| formula | space group | theory | conduction-band effective mass [mₑ] |
|---|---|---|---|
| indium gallium copper iodide (In3Ga5Cu2I17) | P21/c | ML-r²SCAN+rVV10 | 1.77 |